Neural-network predictions

Pd(111) on Sb2O3(100) (valentinite structure) by ML-r2SCAN+rVV10 (remark: this method failed a lab check) -> work of separation 0.99 J/m²
Al (111)/thortveitite-type Y2Si2O7 (111) interface by ML-r2SCAN+rVV10 (remark: this method failed a lab check) -> work of separation 0.83 J/m²
TiAl(101) on Ta-ended Ta2N(10−11) (ε-Fe2N structure) by ML-r2SCAN+rVV10 (remark: this method failed a lab check) -> work of separation 4.07 J/m²
Au (111)/wurtzite-type GaN (10−10) interface by ML-r2SCAN+rVV10 (remark: this method failed a lab check) -> work of separation 1.57 J/m²
Cu(111) on Ti2N(111) (anti-rutile structure) by ML-r2SCAN+rVV10 (remark: this method failed a lab check) -> work of separation 2.79 J/m²
Fe (110)/rock salt-type NaF (001) interface by ML-r2SCAN+rVV10 (remark: this method failed a lab check) -> work of separation 0.43 J/m²
Ni (111)/tungsten carbide-type MoC (10−10) interface by ML-r2SCAN+rVV10 (remark: this method failed a lab check) -> work of separation 4.92 J/m²
Cu(111) on Ti-ended Ti2GaC(0001) (211 MAX structure) by ML-r2SCAN+rVV10 (remark: this method failed a lab check) -> work of separation 4.26 J/m²
Mg (0001)/Hf-terminated aluminium diboride-type HfB2 (0001) interface by ML-r2SCAN+rVV10 (remark: this method failed a lab check) -> work of separation 2.65 J/m²
Y (0001)/N-terminated antiperovskite-type Ti3AlN (001) interface by ML-r2SCAN+rVV10 (remark: this method failed a lab check) -> work of separation 2.52 J/m²
Ir (001)/Al-terminated 211 MAX-type Ti2AlN (0001) interface by ML-r2SCAN+rVV10 (remark: this method failed a lab check) -> work of separation 5.62 J/m²
CuAu (101)/C40-type VSi2 (0001) interface by ML-r2SCAN+rVV10 (remark: this method failed a lab check) -> work of separation 2.75 J/m²
Ca (111)/lithium niobate-type LiTaO3 (10−10) interface by ML-r2SCAN+rVV10 (remark: this method failed a lab check) -> work of separation 1.58 J/m²
CuAu(101) on WSi2(101) (molybdenum disilicide structure) by ML-r2SCAN+rVV10 (remark: this method failed a lab check) -> work of separation 2.84 J/m²
In(101) on SrF2(111) (fluorite structure) by ML-r2SCAN+rVV10 (remark: this method failed a lab check) -> work of separation 0.31 J/m²
K(110) on ZrC(001) (rock salt structure) by ML-r2SCAN+rVV10 (remark: this method failed a lab check) -> work of separation 0.60 J/m²
Ni (111)/TiSi2 (111) (C49 type) interface by ML-r2SCAN+rVV10 (remark: this method failed a lab check) -> work of separation 3.94 J/m²
CuZn (110)/CuAl2-type Ta2Si (101) interface by ML-r2SCAN+rVV10 (remark: this method failed a lab check) -> work of separation 3.48 J/m²
Pt3Sn(111) on Ta2O5(111) (B-type pentoxide structure) by ML-r2SCAN+rVV10 (remark: this method failed a lab check) -> work of separation 0.87 J/m²
NiAl (110)/B-type pentoxide-type Nb2O5 (100) interface by ML-r2SCAN+rVV10 (remark: this method failed a lab check) -> work of separation 1.00 J/m²
Cd (0001)/fluorite-type CoSi2 (111) interface by ML-r2SCAN+rVV10 (remark: this method failed a lab check) -> work of separation 1.61 J/m²
Ag (111)/B-terminated aluminium diboride-type TaB2 (0001) interface by ML-r2SCAN+rVV10 (remark: this method failed a lab check) -> work of separation 2.19 J/m²
Cr (110)/Ga2O3 (010) (β-gallia type) interface by ML-r2SCAN+rVV10 (remark: this method failed a lab check) -> work of separation 3.08 J/m²
Pb(111) on BaWO4(001) (scheelite structure) by ML-r2SCAN+rVV10 (remark: this method failed a lab check) -> work of separation 0.33 J/m²